Task: estimate the ML-r²SCAN result for amorphous FeNbSiP (atomic ratio Fe:Nb:Si:P = 47:10:13:30) (remark: a learned potential made the glass).
Answer: density 6.38 g/cm³